Properties predicted by machine learning for possibly hypothetical materials

| formula | space group | system | theory | remark | result |
|---|---|---|---|---|---|
| Zn₃Sn₂O₇ | P222, no. 16 | (012) face, from the bulk band edges | ML-r²SCAN | - | ionization potential (IP) 6.99 eV |
| LaAg3Se3 | R-3 | (0001) surface | ML-r²SCAN | - | ionization potential (IP) 5.60 eV |
| I4/mmm Sr2ZnN2(001) on P21/m CoNb3O7(001) | - | - | ML-r2SCAN+rVV10 with HSE06 band edges | - | valence-band edge of the film above that of the substrate 0.30 eV |
| (HfO₂)₀.₇₄₅(SiO₂)₀.₂₃₅(Al₂O₃)₀.₀₂ glass | - | - | ML-r²SCAN | a learned potential made the glass | static dielectric constant ε0 14.0 |